Machine-learning estimates, not calculations

According to estimated r2SCAN+rVV10, rhombohedral Bi(01-12) on top of cubic Na(100) has a work of separation of 0.86 J/m².
According to estimated r2SCAN+rVV10, cubic HoHg(100) on top of cubic InTe(111) has a work of separation of 2.5 J/m².